Learned estimates of DFT results for known or invented materials (not simulated directly)

Compound & Space group & Case & Functional & Remark & Result \\
\hline
Sn3As8 & I213 & - & an ML model of an optimally tuned hybrid & - & estimated E$_{g}$ 1.1 eV \\
V (110) on an InTaO$_{4}$ (−111) substrate & - & - & ML-r²SCAN+rVV10 with HSE06 band edges & - & electron injection barrier 1.3 eV \\
strontium in copper at 600 K & - & - & ML-r2SCAN & - & free energy of grain boundary segregation -2.0 eV \\
NiAu2F8 & P21/c & (12-1) surface, from the bulk band edges & ML-r²SCAN+U & - & VBM depth below vacuum 9.5 eV \\
C$_{6}$H$_{4}$FeN$_{3}$O$_{4}$S & P-1, #2 & - & ML-r²SCAN and r²SCAN+rVV10 & - & static dielectric constant ε$_{0}$ 5.0 \\
gadolinium disilicate (Gd$_{2}$Si$_{2}$O$_{7}$) & P2$_{1}$/c, #14 & (001) surface & ML-r2SCAN & - & surface energy 1.0 J/m2 \\
GeWO$_{4}$ & I4$_{1}$md, #109 & - & ML-r²SCAN+U and HSE06 & - & electronic contribution to the dielectric constant 6.2 \\
GaAs0.625Sb0.375/In0.0625Al0.9375As on In0.25Al0.75As(001) & - & - & ML-HSE06 + spin-orbit coupling & this method failed a lab check & conduction band lineup (In$_{0.0625}$Al$_{0.9375}$As measured from GaAs$_{0.625}$Sb$_{0.375}$) 0.1 eV \\